Machine-learning estimates, not calculations

estimated hybrid DFT (HSE06) run on monoclinic HfO2 [P21/c], interstitial Cr next to interstitial N (remark: shallow levels aren't counted) finished: transition level ε(3+/2+) measured from the VBM = 1.8 eV
ML-hybrid DFT (HSE06) run on monoclinic zirconium oxide [P21/c, No. 14], pair made of Ti incorporated on the Zr sublattice and Zn incorporated on the Zr sublattice (TiZr–ZnZr) (remark: shallow levels aren't counted) finished: transition level ε(0/2−) measured from the VBM = 1.23 eV
estimated hybrid DFT (HSE06) run on bromellite (beryllia), pair made of C incorporated on the O sublattice and N incorporated on the O sublattice (CO–NO) (remark: shallow levels aren't counted) finished: transition level ε(3+/2+) measured from the VBM = 1.79 eV
estimated hybrid DFT (HSE06) run on beta-Si3N4 [P63/m], Be on Si's site next to interstitial O (remark: shallow levels aren't counted) finished: transition level ε(+/0) measured from the VBM = 0.21 eV
surrogate hybrid DFT (HSE06) run on α-quartz silicon dioxide [P3221, No. 154], pair made of Al incorporated on the Si sublattice and Ca incorporated on the Si sublattice (AlSi–CaSi) (remark: shallow levels aren't counted) finished: acceptor ionization energy (0/−) = 2.26 eV
ML-predicted hybrid DFT (HSE06) run on monoclinic indium gallium zinc oxide [P2/m, No. 10], pair made of W incorporated on the In sublattice and an interstitial vanadium atom, long-range-ordered alloy (remark: shallow levels aren't counted) finished: transition level ε(2+/+) measured from the VBM = 2.56 eV
surrogate hybrid DFT (HSE06) run on 4H-carborundum, pair made of Cl incorporated on the C sublattice and an interstitial vanadium atom (remark: shallow levels aren't counted) finished: transition level ε(4+/3+) measured from the VBM = 0.64 eV
ML-predicted hybrid DFT (HSE06) run on CuAu-I ordered As2GaIn [P-4m2, No. 115], pair made of Ca incorporated on the Ga sublattice and Mg incorporated on the In sublattice (CaGa–MgIn), long-range-ordered alloy (remark: shallow levels aren't counted) finished: acceptor ionization energy (0/−) = 0.06 eV